Estimates, from a fitted model

Columns: ML-estimated formation enthalpy [eV/atom]; ML-estimated isotropic shear modulus [GPa]; ML-estimated linear expansion coefficient [10⁻⁶/K]; ML-estimated mean atomic volume [Å³]; ML-estimated Young's modulus [GPa]
EuTlSn = -0.55, 20.8, 20.7, 29.6, 51
H5Si3 = 0.07, 10.2, 20.2, 14.84, 25.0
Ce4Se3F12 = -3.56, 30.3, 16.4, 16.15, 79
KLa2 = 0.06, 6.9, 21.4, 47.3, 17.2
Cs2La2CdBr10 = -2.03, 7.2, 28.6, 36.5, 18.7
hexagonal YGe2 (P6/mmm) = -0.64, 26.5, 14.9, 20.4, 73
Ti0.29Fe2.71O4 = -1.85, 61, 10.4, 10.49, 168
BaZn3Cl8 = -1.82, 9.9, 21.7, 26.2, 26.3
Rb8MnTe5 = -1.11, 6.9, 28.6, 44.1, 17.7
hexagonal Ti4Sn (P63/mmc) = -0.30, 47.6, 10.7, 17.73, 129
La3Si7 = -0.63, 43.7, 12.5, 21.0, 112
Tm0.7Ti0.3H1.5 = -0.64, 55, 12.3, 11.19, 137
Ta1.3V0.7H0.94 = -0.13, 81, 7.9, 11.97, 208
EuI3 = -1.50, 8.4, 25.1, 39.8, 22.1
NaCe2YO6 = -3.47, 56, 11.2, 14.26, 142
cubic Y3Lu5O12 (Ia-3d) = -3.92, 74, 7.9, 14.28, 194
CuAu0.8Ni0.2 = -0.05, 42.5, 15.2, 13.81, 119
H2SeO3 = -0.89, 12.1, 29.4, 11.10, 31.2
tetragonal platinum(II) bromide (PtBr2) (P42/mnm) = -0.33, 8.7, 23.6, 27.1, 22.6
Ag3SCl0.54I0.46 = -0.25, 11.0, 21.6, 22.1, 30.0
K3Cd9SbP6 = -0.34, 19.8, 20.9, 25.3, 51
monoclinic zirconium tetrabromide (ZrBr4) (P2/c) = -1.58, 6.3, 29.0, 33.0, 16.1
Ru3Fe2 = 0.05, 139, 9.3, 12.96, 359
NaTe = -0.80, 8.6, 33.6, 32.0, 21.9
hexagonal gold triiodide (AuI3) (P6122) = -0.05, 6.9, 34.4, 37.4, 18.5
tetragonal KReSe4 (I41/a) = -0.55, 7.5, 29.5, 28.8, 19.1
Ba2Y4As2Se13 = -1.56, 23.2, 14.5, 26.7, 59
BiS0.33Se0.67I = -0.37, 11.9, 21.8, 31.4, 29.9
Sm3Ca2Fe4As7 = -0.93, 35.8, 15.5, 20.1, 92
Ba3Na4La2Cu2 = -0.05, 6.5, 25.3, 40.0, 16.3
Cs2KCeCl6 = -2.48, 8.8, 26.6, 36.3, 22.8
tetragonal Cu0.9Pt0.1O (P42/mmc) = -0.77, 37.9, 8.3, 10.68, 100